a-N-H-Si-B (26 at.% H, 19 at.% Si and 14 at.% B, balance N, 1.552 g/cm3)
functional: ML-r²SCAN+rVV10
remark: a learned potential made the glass; the potential biases the coordination
average atomic coordination: 3